Approximate values: calculated results with some random noise added.

In this work, the ΔE<sub>seg</sub> (AlAs bulk → interface) for the Mg-on-Al or Mg-on-Ga substitutional defect at the interface of AlAs on (001) GaAs (1.56·10¹⁴ at./cm²) at the approximate r2SCAN level is -0.1 eV.
We report the approximate HSE06 E<sub>seg</sub> (from bulk Ge) for Zn_Ge at the GaAs/Ge(110) heterointerface (1.46·10¹⁴ at./cm²) as -0.2 eV.
The ΔE<sub>seg</sub> (GaAs bulk → interface) obtained with approximate HSE06 for the AlAs/GaAs(001) heterostructure with an interfacial As atom replaced by Bi (1.56·10¹⁴ at./cm²) is 0.07 eV.
Turning to an interstitial fluorine atom at the interface of In<sub>0.5</sub>Ga<sub>0.5</sub>P grown on (001)-oriented GaAs (0.78·10¹⁴ at./cm²), the approximate r2SCAN ΔE<sub>seg</sub> (In<sub>0.5</sub>Ga<sub>0.5</sub>P bulk → interface) amounts to about -0.19 eV.
If approximate r2SCAN is used for Bi substituting for Ge or Si at the Ge/Si(110) heterointerface (1.59·10¹⁴ at./cm²), the resulting E<sub>seg</sub> (from bulk Ge) is 0.10 eV.
The predicted ΔE<sub>seg</sub> (In<sub>0.5</sub>Ga<sub>0.5</sub>P bulk → interface) for beryllium incorporated on aluminum, gallium or indium sites at the interface between In<sub>0.5</sub>Al<sub>0.5</sub>P and the In<sub>0.5</sub>Ga<sub>0.5</sub>P(001) substrate (0.78·10¹⁴ at./cm²), using approximate r2SCAN, is -0.04 eV.
In approximate HSE06, the E<sub>seg</sub> (from bulk Ge) associated with Tl substituting for Ge or Si at the Ge/Si(111) heterointerface (1.95·10¹⁴ at./cm²) is 0.06 eV.
Within approximate r2SCAN, the E<sub>seg</sub> (from bulk Si) for N replacing Ge or Si at the interface between Si<sub>0.5</sub>Ge<sub>0.5</sub> and the Si(111) substrate (1.95·10¹⁴ at./cm²) (remark: another sort of site lies lower; the alloy is an ordered stand-in) comes to -0.11 eV.
The approximate r2SCAN data give the ΔE<sub>seg</sub> (Al<sub>0.25</sub>Ga<sub>0.75</sub>N bulk → interface) for the Be-on-Al or Be-on-Ga substitutional defect at the interface of Al<sub>0.25</sub>Ga<sub>0.75</sub>N on (0001) GaN (0.95·10¹⁴ at./cm²) as -0.15 eV.
For reference, the approximate HSE06 E<sub>seg</sub> (from bulk Ge) for Te substituting for Ge or Si at the Ge/Si(001) heterointerface (1.69·10¹⁴ at./cm²) is -0.2 eV.
The approximate r2SCAN data give the ΔE<sub>seg</sub> (In<sub>0.5</sub>Ga<sub>0.5</sub>P bulk → interface) for the In<sub>0.5</sub>Al<sub>0.5</sub>P/In<sub>0.5</sub>Ga<sub>0.5</sub>P(001) heterostructure with an interfacial P atom replaced by O (1.55·10¹⁴ at./cm²) as about -0.9 eV.
For the In-on-Al or In-on-Ga substitutional defect at the interface of Al<sub>0.25</sub>Ga<sub>0.75</sub>N on (0001) GaN (2.85·10¹⁴ at./cm²), the ΔE<sub>seg</sub> (GaN bulk → interface) at the approximate r2SCAN level of theory is 0.0 eV.
Using approximate r2SCAN, we find that the E<sub>seg</sub> (from bulk Ge) for thallium replacing germanium or silicon at the interface between the Ge layer and the Si<sub>0.25</sub>Ge<sub>0.75</sub>(001) substrate (0.79·10¹⁴ at./cm²) (remark: the alloy is an ordered stand-in) is 0.14 eV.
Note that the approximate HSE06 ΔE<sub>seg</sub> (Si<sub>0.75</sub>Ge<sub>0.25</sub> bulk → interface) for As in place of Ge or Si at the interface of Si on Si0.75Ge0.25(001) (1.66×10¹⁴ per cm²) (remark: the alloy is an ordered stand-in) is 0.04 eV.
The approximate HSE06 functional places the E<sub>seg</sub> (from bulk Si) for the Si<sub>0.75</sub>Ge<sub>0.25</sub>/Si(001) heterojunction with H incorporated interstitially at the interface (1.69·10¹⁴ at./cm²) (remark: the alloy is an ordered stand-in) at 0.0 eV.
Here the ΔE<sub>seg</sub> (Si<sub>0.5</sub>Ge<sub>0.5</sub> bulk → interface) for the Si<sub>0.5</sub>Ge<sub>0.5</sub>/Si(111) heterojunction with Cu incorporated interstitially at the interface (1.95·10¹⁴ at./cm²) (remark: another sort of site lies lower; the alloy is an ordered stand-in) is given by approximate HSE06 as about -0.2 eV.
For N replacing Ge or Si at the interface between Si<sub>0.5</sub>Ge<sub>0.5</sub> and the Si(111) substrate (1.95·10¹⁴ at./cm²) (remark: another sort of site lies lower; the alloy is an ordered stand-in), the ΔE<sub>seg</sub> (Si<sub>0.5</sub>Ge<sub>0.5</sub> bulk → interface) at the approximate HSE06 level of theory is about -0.3 eV.
